1. AuO2 (P4_2/mnm), (110) surface plane: ML-r2SCAN γ_surf 0.55 J/m2
2. junction between PbZrO3 and LaScO3, coherently strained to (001)-oriented KTaO3: an ML model of a dielectric-dependent hybrid+SOC (remark: this method failed a lab check) band offset VBM(PbZrO3) − VBM(LaScO3) 0.77 eV
3. Th12BeCoN8 (P2/m), (001) surface plane: an ML model of the study of adsorption in HSE06 (starting from r2SCAN's structures) O adsorption energy (HSE06) -2.64 eV
4. LiHgPdF6 (P-4m2): ML-HSE06 estimated Eg 2.54 eV
5. NaTlIn2Cl4 (P2/m): ML-HSE06 estimated Eg 2.13 eV
6. Mg6MnSe8 (Fm-3m), (110) surface plane: ML-r2SCAN IP 5.43 eV
7. Ti10Ni9Sb10 (P-6m2), (10-11) surface plane: ML-r2SCAN H adsorption energy (r2SCAN) -0.99 eV
8. Ag(111) in contact with thortveitite-type Y2Si2O7(111): ML-r2SCAN+rVV10 (remark: this method failed a lab check) W_sep 0.64 J/m2
9. ordered SnSe0.875S0.125 (F-43m), carriers: both: ML-HSE06 with spin-orbit coupling where it matters, over all directions me* 0.267 mₑ
10. RuAl(110) on Ga2O3(01−12) (corundum structure): ML-r2SCAN+rVV10 with HSE06 band edges electron Schottky barrier 1.10 eV
11. SrFe2Ge2 (C2/m), (10-3) surface plane: ML-r2SCAN E_ads of OH (r2SCAN) -1.39 eV
12. Mg(OH)2·H2O (P31c): ML-r2SCAN static k value 4.80
13. HfPdAu2 (Pmmn), (001) surface: ML-PBEsol work function 4.74 eV
14. amorphous Nb0.43Hf0.39Ti0.18Ox: ML-r2SCAN (remark: a learned potential made the glass) static relative permittivity 21.7
15. Ru5ZnB (P4/mmm): ML-r2SCAN plasma energy ħω_p 4.85 eV
16. Cmcm NiB(110) on R-3c AlF3(10-11): ML-r2SCAN+rVV10 with HSE06 band edges (remark: this method failed a lab check) electron Schottky barrier 3.37 eV